Surrogate-model predictions

| Crystal | Symmetry | Case | Theory | Remark | Result |
|---|---|---|---|---|---|
| theta-Al2O3 | - | extra, interstitial copper atom beside silicon substituting for aluminum | ML-HSE06 | shallow levels aren't counted | transition level above valence band (+2/0) 4.97 eV |
| monoclinic HfO2 | P21/c | complex formed by Si incorporated on the Hf sublattice and a vanadium interstitial | estimated HSE06 | shallow levels aren't counted | transition level above valence band (-1/-2) 5.1 eV |
| 4H-SiC | P63mc | Mg on Si's site next to interstitial Co | ML-estimated HSE06 | shallow levels aren't counted | ε(+2/+1) − E_V 0.1 eV |